Estimated by a model fitted to DFT

1. Ru(0001) on TiO2(101) (rutile structure): ML-predicted r2SCAN+rVV10 (remark: this method failed a lab check: a work of adhesion's change between two substrates) work of separation 1.73 J/m²
2. Co(0001) (P6_3/mmc)/SrCu2O2(101) (I4_1/amd): ML-predicted r2SCAN+rVV10 (remark: this method failed a lab check: work of separation) work of separation 0.98 J/m²
3. Fe3Al2Si4(001) (Cmcm)/Al(100) (Fm-3m): ML-predicted r2SCAN+rVV10 work of separation 2.95 J/m²
4. P6/mmm TaB2(10-11) on Fm-3m Ir(110): ML-predicted r2SCAN+rVV10 work of separation 4.71 J/m²
5. P63/mmc GaSe(0001) on Pmn21 Cu2CdSiS4(010): ML-predicted r2SCAN+rVV10 work of separation 0.28 J/m²
6. Pm-3m TaIr3(100) on Fd-3m ZrMo2(111): ML-predicted r2SCAN+rVV10 work of separation 6 J/m²
7. MoN(10-10) (P6_3mc)/GaAs(100) (F-43m): ML-predicted r2SCAN+rVV10 (remark: this method failed a lab check: work of separation) work of separation 1.95 J/m²
8. LiRhO2(0001) (R-3m)/Cu3PSe4(110) (Pmn2_1): ML-predicted r2SCAN+rVV10 work of separation 0.49 J/m²
9. SrBi2Ta2O9(100) (Cmc2_1)/GaAs(100) (F-43m): ML-predicted r2SCAN+rVV10 work of separation 1.69 J/m²
10. Ta2N(10-10) (P-31m)/ScRh3(111) (Pm-3m): ML-predicted r2SCAN+rVV10 work of separation 4.38 J/m²
11. Sr2PdO3(001) (Immm)/KYS2(10-14) (R-3m): ML-predicted r2SCAN+rVV10 work of separation 1 J/m²
12. RuO2(100) (P4_2/mnm)/BaPd(010) (Cmcm): ML-predicted r2SCAN+rVV10 work of separation 2.18 J/m²